Task: estimate the ML-r2SCAN meta-GGA result for the dilute limit of Sn doping in V (P6₃/mmc).
Answer: impurity solution energy relative to its pure element -0.45 eV